Estimated by a model fitted to DFT

diamond cubic Si, one Au atom in place of a host Si atom and one Pt atom in place of a host Si atom side by side | ML-predicted HSE06 | binding energy of the neutral pair: 1.48 eV
ZnO (P63mc), mobile interstitial Mn with charge +3, wurtzite | ML-estimated HSE06 | rate-limiting migration barrier: 0.92 eV
monoclinic HfO2 (P21/c), 1NN complex of the Be_i defect with Te at a site normally held by O | estimated HSE06 | association energy for Te_O(+6) + Be_i(+2) → Te_O–Be_i(+8): -1.87 eV
θ-Al2O3, Cr on interstitial sites with charge +1 | surrogate r2SCAN | activation energy for migration: 0.39 eV